CaZn7O8 (P3m1), O vacancy diffusion, ion charge: 2, path: the easiest / ML-r²SCAN on a learned potential's paths / migration barrier: 1.1 eV